Machine-learning estimates, not calculations

crystal  symmetry  case  method  remark  result
wurtzite AlN  P63mc  Ca on Al's site next to interstitial Cl  ML-estimated HSE06  -  E$_{b}$ (neutral defects, positive means attraction) 3.22 eV
3C-SiC  -  oxygen-boron pair (O$_{i}$–B$_{Si}$)  ML-predicted HSE06  -  E$_{b}$ ((B$_{Si}$–O$_{i}$)$^{0}$ from B$_{Si}^{0}$ + O$_{i}^{0}$, positive means attraction) 1.52 eV
monoclinic ZrO2  P21/c  Fe on Zr's site next to Ti on Zr's site  ML-estimated HSE06  shallow levels aren't counted  charge-state transition level (+3/+2) referenced to the VBM 0.11 eV
Cu$_{2}$O  Pn$\bar{3}$m  vacancy-tellurium pair (VO–TeO)  estimated HSE06  shallow levels aren't counted  charge-state transition level (+2/+1) referenced to the VBM 0.29 eV
HfZrO4  Pc  Cr migration by the interstitial mechanism, ordered ferroelectric, charge +3  ML-predicted r²SCAN  -  migration barrier 2.65 eV
zinc-blende ZnS  F$\bar{4}$3m  vacancy-mediated fluorine diffusion on the sulfur sublattice, singly positive  ML-HSE06  -  migration barrier 2.58 eV
α-Al2O3  R-3c  As on O's site next to Sr on Al's site  surrogate HSE06  -  E$_{b}$ ((As$_{O}$–Sr$_{Al}$)$^{+2}$ from As$_{O}^{+3}$ + Sr$_{Al}^{-1}$, positive means attraction) 3.09 eV
2H-MoS$_{2}$  -  germanium-carbon pair (GeMo–CS)  ML-estimated HSE06  -  E$_{b}$ (neutral defects, positive means attraction) 0.34 eV
bixbyite In2O3  Ia-3  C on In's site next to N on O's site  ML-predicted HSE06  shallow levels aren't counted  charge-state transition level (+3/+2) referenced to the VBM 1.71 eV
monoclinic HfO$_{2}$  -  potassium-phosphorus pair (K$_{i}$–P$_{O}$)  ML-estimated HSE06  -  E$_{b}$ (neutral defects, positive means attraction) 3.75 eV
romarchite (SnO)  -  hydrogen-lanthanum pair (H$_{i}$–La$_{Sn}$)  ML-estimated HSE06  -  E$_{b}$ ((La$_{Sn}$–H$_{i}$)$^{+2}$ from La$_{Sn}^{+1}$ + H$_{i}^{+1}$, positive means attraction) 0.07 eV
wurtzite ZnO  P63mc  interstitial Co next to interstitial F  ML-estimated HSE06  -  E$_{b}$ (neutral defects, positive means attraction) 2.71 eV
ZrSiO$_{4}$  I4$_{1}$/amd  strontium-aluminum pair (SrSi–AlZr)  estimated HSE06  shallow levels aren't counted  charge-state transition level (+1/0) referenced to the VBM 0.81 eV
bulk 2H-WSe$_{2}$  P6$_{3}$/mmc  iron diffusing interstitially, net charge 0  ML-r²SCAN  -  migration barrier 1.1 eV
tetragonal SrTiO3  I4/mcm  O on Sr's site next to interstitial Mn  ML-estimated HSE06  shallow levels aren't counted  charge-state transition level (+1/0) under the CBM 0.96 eV
MgO  Fm-3m  Re on Mg's site next to a vacancy of O  ML-estimated HSE06  shallow levels aren't counted  charge-state transition level (+4/+3) referenced to the VBM 1.49 eV
rutile SnO2  P42/mnm  Si on Sn's site next to interstitial Cl  ML-predicted HSE06  -  E$_{b}$ (n-type limit, E$_{F}$ = E$_{c}$, positive means attraction) 0.78 eV
wurtzite GaN  P6$_{3}$mc  tungsten-chlorine pair (WGa–ClN)  surrogate HSE06  -  E$_{b}$ ((Cl$_{N}$–W$_{Ga}$)$^{+2}$ from Cl$_{N}^{+2}$ + W$_{Ga}^{0}$, positive means attraction) 0.57 eV
sinoite (Si$_{2}$N$_{2}$O)  -  fluorine-calcium pair (FN–CaSi)  estimated HSE06  -  E$_{b}$ ((Ca$_{Si}$–F$_{N}$)$^{+1}$ from Ca$_{Si}^{-1}$ + F$_{N}^{+2}$, positive means attraction) 3.36 eV
rutile GeO$_{2}$  P4$_{2}$/mnm  molybdenum-fluorine pair (MoGe–FO)  estimated HSE06  shallow levels aren't counted  charge-state transition level (+1/0) referenced to the VBM 3.71 eV
rhombohedral LaAlO$_{3}$  R$\bar{3}$c  magnesium-gallium pair (MgAl–GaAl)  ML-estimated HSE06  -  E$_{b}$ ((Ga$_{Al}$–Mg$_{Al}$)$^{-1}$ from Ga$_{Al}^{0}$ + Mg$_{Al}^{-1}$, positive means attraction) 0.02 eV
rutile TiO2  P42/mnm  Lu on Ti's site next to interstitial Mn  ML-predicted HSE06  -  E$_{b}$ ((Lu$_{Ti}$–Mn$_{i}$)$^{+2}$ from Lu$_{Ti}^{-1}$ + Mn$_{i}^{+3}$, positive means attraction) 0.3 eV
2H-WS2  P63/mmc  Hf on W's site next to Hf on W's site  ML-estimated HSE06  shallow levels aren't counted  charge-state transition level (-1/-2) referenced to the VBM 0.52 eV
zinc-blende ZnSe  -  beryllium-fluorine pair (Be$_{i}$–F$_{Se}$)  ML-estimated HSE06  -  E$_{b}$ ((F$_{Se}$–Be$_{i}$)$^{+1}$ from F$_{Se}^{+1}$ + Be$_{i}^{0}$, positive means attraction) 1.46 eV